# Properties predicted by machine learning for possibly hypothetical materials (not simulated directly)

Formula	Space group	Theory	Mean electron effective mass [electron masses]
SnSO4	Pnma, No. 62	ML-r2SCAN meta-GGA	1.08
SnFeCdCuO5	Pmn2_1, No. 31	ML-r²SCAN+U	0.42